Estimates, from a fitted model

# ML-estimated band gap [electron volts]; ML-estimated highest zone-center phonon frequency [cm⁻¹]; ML-estimated melting point [kelvin]; ML-estimated volume per atom [Å³]
H5As2.82Cr0.18O10 = 3.39 2400 640 10.64
BaZr0.98Fe0.02O3 = 3.97 560 2800 14.60
BiSCl0.31I0.69 = 1.63 310 830 28.4
In2SeI2O11 = 4.15 900 910 14.79
BaMnH9 = 2.61 2000 700 9.97
Pr2CuZrO6 = 1.89 670 2100 12.92
Ni(AlH4)2 = 3.29 2000 630 9.12
Ta2Mn3S8 = 1.25 390 1500 19.28
WS1.71Se0.29 = 1.98 450 1600 18.22
K2Dy2Pb3O10 = 2.24 640 1600 14.79
SrMnGe5Te4Se3 = 0.80 220 930 26.4
K2PdO3 = 1.29 610 1100 16.02
K2FeGe2.82Sn0.18Se8 (No. 4) = 1.80 320 890 28.1
FeB5IO11 = 2.95 1400 1100 12.14
Cs1.8Rb0.2CdI4 = 3.66 150 720 48.5
Y4Si3CO13 = 6.42 1200 1800 12.19